Estimated by a model fitted to DFT

At the ML-estimated r2SCAN+rVV10 level, P4/mbm YB4(100) on I4/mmm SnF4(001) (remark: this method failed a lab check: work of separation) shows a work of separation of 2.1 J m⁻².

According to ML-estimated r2SCAN+rVV10, a film of rhombohedral InSe(0001) on Sr3P2O8(0001) has a work of separation of 0.3 J m⁻².

According to ML-estimated r2SCAN+rVV10, a film of NiB(111) on Pd3Te2(010) has a work of separation of 2.1 J m⁻².

At the ML-estimated r2SCAN+rVV10 level, AgMg(110) bonded to Ti-terminated Mn5Si3-structured Ti5Si3(0001) (remark: this method has passed no lab check, and failed one on pairs that react) shows a work of separation of 2.3 J m⁻².

According to ML-estimated r2SCAN+rVV10, a film of Ti2GaN(0001) on ZrPtGe(001) has a work of separation of 4.6 J m⁻².

According to ML-estimated r2SCAN+rVV10, a film of LaRh2(111) on ZrS3(001) (remark: this method failed a lab check: work of separation) has a work of separation of 1.9 J m⁻².

At the ML-estimated r2SCAN+rVV10 level, a film of Ca(100) on VNi3(001) shows a work of separation of 2.4 J m⁻².

At the ML-estimated r2SCAN+rVV10 level, a film of MoSi2(110) on ZnF2(100) (remark: this method failed a lab check: work of separation) shows a work of separation of 0.7 J m⁻².

According to ML-estimated r2SCAN+rVV10, I4/mmm TiAl3(001) on Fm-3m RbBr(100) (remark: this method failed a lab check: work of separation) has a work of separation of 0.4 J m⁻².

At the ML-estimated r2SCAN+rVV10 level, a film of TbAs(100) on SrO(100) (remark: this method failed a lab check: work of separation) shows a work of separation of 0.6 J m⁻².

According to ML-estimated r2SCAN+rVV10, F-43m AlP(111)B on P63/mmc InSe(0001) has a work of separation of 0.3 J m⁻².

At the ML-estimated r2SCAN+rVV10 level, Pnma TiB(001) on Fm-3m RbCl(110) (remark: this method failed a lab check: work of separation) shows a work of separation of 0.8 J m⁻².